Surrogate-model predictions

## 4H-SiC (P6$_3$mc), defect pair of a C self-interstitial and a Co interstitial
ML-hybrid DFT (HSE06) results
remark: shallow levels aren't counted
transition level above valence band (0/-1): 2.35 eV

## bulk 2H-WSe$_2$ (P6$_3$/mmc), diffusion of interstitial Ge, -2 charge state
ML-estimated hybrid DFT (HSE06) results
migration barrier: 1.25 eV

## hexagonal BN, defect pair of substitutional Be on the B site and substitutional Ti on the B site
ML-estimated hybrid DFT (HSE06) results
binding energy (positive if they attract) (Fermi level at the valence band's top): 0.73 eV

## GaN, defect pair of substitutional La on the Ga site and substitutional Mn on the Ga site
ML-hybrid DFT (HSE06) results
binding energy (positive if they attract) (La_Ga(0) + Mn_Ga(+1) → La_Ga–Mn_Ga(+1)): 0.41 eV

## beta-Ga$_2$O$_3$, defect pair of an O-on-Ga antisite and a Ga self-interstitial
ML-hybrid DFT (HSE06) results
binding energy (positive if they attract) (Fermi level at the conduction band's bottom): 5.16 eV

## Si, defect pair of a substitutional Ag dopant and a Na interstitial
ML-estimated hybrid DFT (HSE06) results
remark: shallow levels aren't counted
transition level above valence band (+1/0): 0.37 eV

## beta-Si$_3$N$_4$ (P6$_3$/m), defect pair of substitutional Na on the Si site and a Si-on-N antisite
ML-estimated hybrid DFT (HSE06) results
remark: shallow levels aren't counted
transition level above valence band (-2/-4): 4.98 eV

## HfO$_2$ (Pca2$_1$), defect pair of substitutional In on the Hf site and a Li interstitial
ML-hybrid DFT (HSE06) results
binding energy (positive if they attract) (In_Hf(-1) + Li_i(-1) → In_Hf–Li_i(-2)): 0.25 eV

## monoclinic ZrO2 (P21/c), Te on O's site next to interstitial H
surrogate hybrid DFT (HSE06) results
binding energy (positive if they attract) (Te_O(+4) + H_i(+1) → Te_O–H_i(+5)): -0.21 eV

## C (Fd-3m), O on C's site next to Re on C's site
surrogate hybrid DFT (HSE06) results
remark: shallow levels aren't counted
transition level above valence band (0/-1): 3.85 eV

## Ge, diffusion of interstitial Y, +3 charge state
ML-DFT (r2SCAN) results
migration barrier: 1.33 eV

## zinc-blende GaAs (F-43m), interstitial K next to interstitial K
ML-estimated hybrid DFT (HSE06) results
binding energy (positive if they attract) (K_i(+1) + K_i(+1) → K_i–K_i(+2)): -0.25 eV